Estimates, from a fitted model

For each compound: ML-estimated band gap [eV]; ML-estimated modulus of elasticity [GPa]; ML-estimated temperature of fusion [K]; ML-estimated highest zone-centre phonon frequency [cm^-1]
gallium holmium sulfide (GaHo3S6) is 2.83 86 1651 370
Al1.9Ga0.1PAs is 2.19 113 1916 440
Mn0.11V1.146Ge1.719O4 is 1.52 107 1301 770
dysprosium hydride (DyH3) (P-3c1) is 2.54 131 1387 1500
terbium iron selenide (TbFeSe3) is 0.59 76 1391 240
Re3Te7Br7 is 0.93 29.6 801 260
Zn0.96Ga2Ni0.04Se4 (I-42m) is 2.25 67 1367 260
Cs2F7P is 9.14 15.6 569 820
holmium erbium nickel antimonide (Ho0.75Er0.25Ni0.92Sb) is 0.15 143 1787 200
Pb2Te3C0.32O7.68 is 3.49 46.2 974 950
Ag1.99Cu0.01Sb2SiSe6 is 1.50 31.2 805 410
Cs2In0.92Dy0.08AgBr6 is 2.40 26.5 830 200
Ba3H4I4C4O4 is 4.32 24.6 789 3000
Cd3As1.5P0.5 is 0.15 56 1035 280
FeAs1.9P0.1 is 0.19 274 1279 380
silver bismuth bromide (Ag2BiBr5) is 2.27 18.9 631 180